{"compound": "Zn2GeO4", "space_group": "P4122", "system": "Ge and Zn on each other's sites, charge: 0", "method": "ML-DFT (r2SCAN)", "close anti-site pair energy [eV]": 0.89}